Within ML-r2SCAN meta-GGA, orthorhombic YMgSn (space group Pnma) (remark: probably metallic, and in good metals electrons carry most of the heat) is found to have a minimum lattice thermal conductivity of 0.65 W/(m K).
Within ML-r2SCAN meta-GGA, trigonal Hf3Ru2AuGa3 (space group P-31m) is found to have a Debye temperature of 306 K.
Within ML-r2SCAN meta-GGA, monoclinic BaLaGaTiO6 (space group P2_1/m) is found to have an elastic constant (C44) of 101 GPa.
Gd2Sc3Ag3Se3O6 (space group P4/nmm) (at 300 K) was studied in ML-r2SCAN meta-GGA, where its median speed (heat carriers) equals 2.3 km/s.
Within ML-r2SCAN meta-GGA, monoclinic Mg3Ag4Ga4 (space group C2/m) is found to have a reflectance (633 nm) of 71 %.
Pm-3m ScAl3(100) on I4/mmm Ca4P2O(001), fit 2 was studied in ML-r2SCAN+rVV10, where its shortest distance across equals 2.7 Å.
tetragonal ThIr2 (space group I4/mmm) was studied in ML-r2SCAN meta-GGA, where its cohesive energy equals 7.5 eV/atom.
monoclinic AgS (space group C2/c) was studied in ML-r2SCAN meta-GGA, where its Poisson ratio equals 0.38.